# Neural-network predictions for possibly hypothetical materials (not first-principles results)

ML-r2SCAN with hybrid band edges gives amorphous Si₀.₉Ca₀.₁O₁.₉ deposited on 1L-MoS₂ (remark: a learned potential made the glass; this method failed a lab check) an electron barrier of 3.0 eV. ML-r2SCAN with HSE06's shift predicts that non-crystalline Si₀.₈₁Zr₀.₁₄B₀.₀₅OxNy (N/(N+O) = 0.2) (remark: a learned potential made the glass; this method failed a lab check) has a predicted Tauc gap of 4.6 eV. ML-DFT-r2SCAN gives ReB₂ deposited on AlGaN₂(0001̄) an interface energy of 2.7 J/m². ML-r2SCAN+rVV10 predicts that orthorhombic PbYb₂Se₄ (Pnma) has an energy of formation of -1.5 eV/atom. ML-DFT-r2SCAN gives a (110)-oriented monoclinic KTi₆O₄N₄ surface (P2₁/m) a work function of 2.5 eV. ML-DFT-HSE06 gives triclinic TlGeSe₃ (P1̄) a predicted band gap of 1.7 eV. ML-r2SCAN+rVV10 predicts that amorphous Hf80B12Bi8 oxide (remark: a learned potential made the glass) has a density of 8.8 g/cm³. ML-r2SCAN+rVV10 gives orthorhombic KNaHfO₃ (Pnma) an energy of formation of -2.8 eV/atom. ML-r2SCAN+rVV10 with HSE06 band edges predicts that the Pr₂O₂S(0001) [P3̄m1]/RbYS₂(101̄4) [R3̄m] heterointerface (remark: 4f levels left out) has a valence offset (film less substrate) of -0.4 eV. ML-DFT-r2SCAN gives orthorhombic VFe₄Rh (Cmmm) a plasma frequency of 4.4 eV. ML-r2SCAN+rVV10 with HSE06 band edges gives the BaI₂(100) [Pnma]/Bi₂Al₄O₉(100) [Pbam] heterointerface, coincidence cell 2 a valence offset (film less substrate) of -0.3 eV. ML-r2SCAN+rVV10 gives Mo(110) bonded to WSi₂(110) (molybdenum disilicide type) (remark: this method failed a lab check) a work of separation of 5.0 J/m². ML-r2SCAN with hybrid band edges predicts that amorphous P₀.₆Ba₀.₄O₁.₉ deposited on 4H-SiC (remark: a learned potential made the glass; this method failed a lab check) has an electron barrier of 2.9 eV. ML-DFT-HSE06 gives a (331)-oriented cubic PrCrF₆ surface (Fm3̄m) (from the bulk band edges) (remark: 4f levels left out) an ionization energy of 8.9 eV. ML-DFT-r2SCAN gives the (112) surface of C12H11NO6 (P-1) a surface energy of 0.1 J/m2. ML-DFT-r2SCAN predicts that a-Al₁₉Fe₇₂Ir₉ (remark: a learned potential made the glass; the modulus is about 15% above a fully relaxed glass's) has a Young's modulus of 143 GPa.